The room-temperature ML-estimated band gap for O5PbTb2Zn is approximately 3.5 electron-volts.

The room-temperature ML-estimated band gap for BiFe0.99Ni0.01O3 is approximately 2.2 electron-volts.